{"compound": "junction between AlSb0.5As0.5 and CdS0.6875Se0.25Te0.0625, coherently strained to (110)-oriented InP", "method": "ML-HSE06+SOC", "remark": "this method failed a lab check", "barrier height for electrons going from AlAs0.5Sb0.5 to CdS0.6875Se0.25Te0.0625 [eV]": -0.98}